Estimates, from a fitted model

# ML-estimated Debye temperature [K]; ML-estimated shear modulus [GPa]; ML-estimated formation enthalpy [eV/atom]; ML-estimated linear coefficient of thermal expansion [10⁻⁶/K]; ML-estimated average volume per atom [Å³]
Co₂In₄Pr (Pnma) = 270 42.0 -0.29 15.0 20.2
Ta₂W₂.₉Si₁.₁ = 350 133 -0.25 6.0 15.61
Ho₀.₅₇Sr₀.₄₃Pd₃P = 230 45.4 -0.94 13.5 16.84
BiNdSSeO = 220 31.5 -1.80 13.8 22.8
Y₂As₃Si₅ = 380 50.0 -0.60 7.3 21.0
In0.9Fe0.1Sb = 200 22.3 -0.13 11.4 29.9
Dy4RhC = 230 35.1 -0.57 9.7 22.9
AsK₂NaPd₃Se₆ = 170 11.0 -0.69 26.4 25.3
MgLa₀.₉₉Ni₀.₀₁Pd (P-62m) = 210 20.5 -0.65 15.7 23.8
Mo₂NbZn₂Li₃O₁₀ = 490 59 -2.27 12.8 10.49
Pd₄LuAs₂ = 220 34.7 -0.75 13.6 16.50
WNiIn₄Be₁₂Gd = 450 86 -0.16 10.1 12.55
Hf₂.₂Cu₂P₀.₈ = 300 76 -0.64 10.2 15.81
MgErSi = 360 55 -0.64 12.6 21.2
La2.85Gd0.15Ni2B2N2.9 = 330 64 -1.13 10.8 14.20
Pt₃Cu₃Co₃V (Fm-3m) = 310 70 -0.14 13.0 12.78
Cr₁.₆₁Fe₀.₃₉As = 360 58 -0.24 15.6 13.68
PtIn₃Cd (Cmmm) = 200 31.5 -0.36 15.5 22.2
Sn₂AgV₃O₁₂ = 390 38.0 -2.03 3.4 14.12
Os₂Sm = 230 62 -0.21 7.8 18.29
Hf₀.₅₂V₀.₄₈ = 190 31.5 -0.06 7.6 18.20
InZrF₂ = 280 32.5 -2.51 16.1 16.77
Cu₃AsS₃ = 210 14.5 -0.26 13.4 18.07
Ga₈La₂C = 300 43.4 -0.48 14.6 19.30